Estimated by a model fitted to DFT

We ran surrogate r2SCAN+rVV10 on orthorhombic InS(100) on a tetragonal BaO₂(001) substrate and found that its work of separation is 0.33 J/m².
When hexagonal Re(0001) on a trigonal Ge₂As₂Te₅(0001) substrate is calculated with surrogate r2SCAN+rVV10 (remark: this method failed a lab check: work of separation), the work of separation is 1.79 J/m².
When cubic NbIr₃(100) on a tetragonal CuAl₂(101) substrate is calculated with surrogate r2SCAN+rVV10, the work of separation is 4.89 J/m².
When Sr(001) on PdSi(111) (MnP structure) is calculated with surrogate r2SCAN+rVV10 (remark: this method has passed no lab check, and failed one on pairs that react), the work of separation is 2.03 J/m².
We ran surrogate r2SCAN+rVV10 on cubic YZn(100) on a trigonal SrMg₂N₂(101̄1) substrate (remark: this method failed a lab check: work of separation) and found that its work of separation is 1.52 J/m².
When cubic Mo₃Si(100) on a tetragonal Pd₄Se(100) substrate is calculated with surrogate r2SCAN+rVV10, the work of separation is 4.53 J/m².
We ran surrogate r2SCAN+rVV10 on cubic Al(100) on a cubic TiTc(110) substrate and found that its work of separation is 4.06 J/m².
When W(100) [Im3̄m] on a hexagonal LiO(101̄2) substrate is calculated with surrogate r2SCAN+rVV10 (remark: this method failed a lab check: work of separation), the work of separation is 7.17 J/m².
We ran surrogate r2SCAN+rVV10 on Pa-3 PdAs2(100) on F-43m TiNiSn(110) (remark: this method failed a lab check: work of separation) and found that its work of separation is 2.58 J/m².
When tetragonal Ba₂ZnN₂(101) on a tetragonal PdS(001) substrate is calculated with surrogate r2SCAN+rVV10, the work of separation is 1.64 J/m².
We ran surrogate r2SCAN+rVV10 on monoclinic NbAs₂(001) on a monoclinic MoO₂(010) substrate and found that its work of separation is 2 J/m².
We ran surrogate r2SCAN+rVV10 on orthorhombic FeAl₃Si₂(001) on a cubic ZrIr₃(100) substrate and found that its work of separation is 5.82 J/m².
When CuAu(101) on Si3N4(10−10) (α-silicon nitride structure) is calculated with surrogate r2SCAN+rVV10 (remark: this method failed its lab check), the work of separation is 1.88 J/m².
When orthorhombic Cu₂SnTe₃(101) on a trigonal Sb₂Te(0001) substrate is calculated with surrogate r2SCAN+rVV10, the work of separation is 0.5 J/m².
When hexagonal AlTi₄N₃(0001) on a trigonal AgScSe₂(101̄0) substrate is calculated with surrogate r2SCAN+rVV10 (remark: this method failed a lab check: work of separation), the work of separation is 2.9 J/m².
When cubic PdAs₂(111) on a hexagonal WS₂(0001) substrate is calculated with surrogate r2SCAN+rVV10 (remark: this method failed a lab check: work of separation), the work of separation is 0.72 J/m².
We ran surrogate r2SCAN+rVV10 on Pd(111)/MnP-structured PdSi(111) (remark: this method has passed no lab check, and failed one on pairs that react) and found that its work of separation is 3.73 J/m².
We ran surrogate r2SCAN+rVV10 on cubic Co(111) on a cubic TmIn₃(100) substrate and found that its work of separation is 2.72 J/m².
We ran surrogate r2SCAN+rVV10 on Pm-3m FeNi3(111) on P41212 SiO2(101) (remark: this method failed a lab check: work of separation) and found that its work of separation is 2.01 J/m².
When rhombohedral NiS(112̄0) on a hexagonal GaS(0001) substrate is calculated with surrogate r2SCAN+rVV10 (remark: this method failed a lab check: work of separation), the work of separation is 0.28 J/m².
We ran surrogate r2SCAN+rVV10 on Pm-3n Mo3Ga(100) on Fm-3m SrTe(100) (remark: this method failed a lab check: work of separation) and found that its work of separation is 1.58 J/m².
We ran surrogate r2SCAN+rVV10 on hexagonal Co(0001) on an orthorhombic TlF(100) substrate (remark: this method failed a lab check: work of separation) and found that its work of separation is 0.88 J/m².
When Fd-3m HfMo2(110) on Cmcm YGe3(010) is calculated with surrogate r2SCAN+rVV10, the work of separation is 4.35 J/m².
When cubic Ir(100) on an orthorhombic Sr₂In₂O₅(100) substrate is calculated with surrogate r2SCAN+rVV10 (remark: this method failed a lab check: work of separation), the work of separation is 2.61 J/m².